Machine-learning estimates, not calculations

R-3m Bi2Te2Se(0001) on C2/c BiVO4(010) by surrogate r2SCAN+rVV10 → ideal work of separation (W_sep) 0.3 J/m²
bct indium(110)/cubic potassium oxide (110) by surrogate r2SCAN+rVV10 (remark: this method failed a lab check: work of separation) → ideal work of separation (W_sep) 0.9 J/m²
cubic zinc diselenide (100)/chalcopyrite copper indium telluride (001) by surrogate r2SCAN+rVV10 → ideal work of separation (W_sep) 0.9 J/m²
cubic cobalt chromite (100)/tetragonal zinc tin phosphide (100) by surrogate r2SCAN+rVV10 → ideal work of separation (W_sep) 1.6 J/m²
MgCu2-type YPt2(100)/GdFeO3-type SRO(010) by surrogate r2SCAN+rVV10 → ideal work of separation (W_sep) 4.6 J/m²
tetragonal Hf3Te2(001)/corundum-type Mg4Nb2O9(0001) by surrogate r2SCAN+rVV10 (remark: this method failed a lab check: work of separation) → ideal work of separation (W_sep) 0.4 J/m²
cubic PtSn2(110)/cubic MgSe2(110) by surrogate r2SCAN+rVV10 (remark: this method failed a lab check: work of separation) → ideal work of separation (W_sep) 0.9 J/m²
orthorhombic Pd2B(110)/orthorhombic dimolybdenum carbide (101) by surrogate r2SCAN+rVV10 → ideal work of separation (W_sep) 3.8 J/m²
La(111) on HfSi(210) (FeB structure) by surrogate r2SCAN+rVV10 (remark: this method has passed no lab check, and failed one on pairs that react) → separation work 2.4 J/m²
cubic Li2AgSb(110)/tetragonal tin dioxide (110) by surrogate r2SCAN+rVV10 → ideal work of separation (W_sep) 1.8 J/m²
Pmmn Ag3Sn(001) on Pmmn RuB2(100) by surrogate r2SCAN+rVV10 → ideal work of separation (W_sep) 2.4 J/m²
TiO2-terminated barium titanate (001)–osmium(0001) interface by surrogate r2SCAN+rVV10 (remark: this method failed a lab check: a work of adhesion's change between two substrates) → separation work 2.1 J/m²
orthorhombic potassium triselenide (110)/orthorhombic magnesium germanium nitride (100) by surrogate r2SCAN+rVV10 → ideal work of separation (W_sep) 0.7 J/m²
cubic tantalum carbide (100)/cubic spinel zinc thioaluminate (100) by surrogate r2SCAN+rVV10 (remark: this method failed a lab check: work of separation) → ideal work of separation (W_sep) 0.8 J/m²
cubic iron(110)/trigonal erbium oxyselenide (0001) by surrogate r2SCAN+rVV10 (remark: this method failed a lab check: work of separation) → ideal work of separation (W_sep) 1.8 J/m²
Fm-3m NiSi2(111) on P63/mcm Ti5Si3(0001) by surrogate r2SCAN+rVV10 → ideal work of separation (W_sep) 3.2 J/m²
Pm-3m Ti3AlC(100) on P4/nmm LaOF(101) by surrogate r2SCAN+rVV10 (remark: this method failed a lab check: work of separation) → ideal work of separation (W_sep) 1.3 J/m²
orthorhombic platinum monogermanide (001)/hexagonal niobium nitride (10-10) by surrogate r2SCAN+rVV10 → ideal work of separation (W_sep) 1.5 J/m²
bct indium(001)/MoSi2-type OsAl2(110) by surrogate r2SCAN+rVV10 (remark: this method failed a lab check: work of separation) → ideal work of separation (W_sep) 2.1 J/m²
hexagonal zirconium diboride (0001)/hexagonal ruthenium(10-10) by surrogate r2SCAN+rVV10 → ideal work of separation (W_sep) 5.8 J/m²
P63/mmc Ru(0001) on P-3m1 Sb2Te(0001) by surrogate r2SCAN+rVV10 → ideal work of separation (W_sep) 2.2 J/m²
orthorhombic perovskite lanthanum chromite (001)/orthorhombic platinum dioxide (100) by surrogate r2SCAN+rVV10 → ideal work of separation (W_sep) 3.2 J/m²
hexagonal zirconium(0001)/trigonal hafnium diselenide (0001) by surrogate r2SCAN+rVV10 (remark: this method failed a lab check: work of separation) → ideal work of separation (W_sep) 1.7 J/m²
body-centered cubic lithium(100)/tetragonal molybdenum monoboride (001) by surrogate r2SCAN+rVV10 → ideal work of separation (W_sep) 2.3 J/m²
hexagonal boron nitride (0001)/hexagonal thallium indium disulfide (0001) by surrogate r2SCAN+rVV10 → ideal work of separation (W_sep) 0.2 J/m²
hexagonal PtSn(10-10)/cubic zinc selenide (110) by surrogate r2SCAN+rVV10 (remark: this method failed a lab check: work of separation) → ideal work of separation (W_sep) 1 J/m²
tetragonal Hf3Te2(001)/hexagonal praseodymium bromide (10-11) by surrogate r2SCAN+rVV10 (remark: this method failed a lab check: work of separation) → ideal work of separation (W_sep) 0.2 J/m²
cubic NbRuSb(110)/orthorhombic Rb2P3(111) by surrogate r2SCAN+rVV10 → ideal work of separation (W_sep) 1.4 J/m²
Pm-3n Nb3Au(110) on R-3m KLaO2(10-14) by surrogate r2SCAN+rVV10 (remark: this method failed a lab check: work of separation) → ideal work of separation (W_sep) 1.4 J/m²
tetragonal yttrium tetraboride (001)/orthorhombic barium bromide (100) by surrogate r2SCAN+rVV10 (remark: this method failed a lab check: work of separation) → ideal work of separation (W_sep) 0.8 J/m²
cubic Laves phase NdMg2(111)/cubic TiRu(100) by surrogate r2SCAN+rVV10 → ideal work of separation (W_sep) 3.7 J/m²
tetragonal chromium dioxide (100)/rhombohedral nickel carbide (01-12) by surrogate r2SCAN+rVV10 → ideal work of separation (W_sep) 2.5 J/m²